Cu2ZrSe2S0.94Si0.06 has an ML-estimated band gap of approximately 1.41 electron-volts.

MnAsS has an ML-estimated thermal expansion coefficient of 12 10⁻⁶ K⁻¹.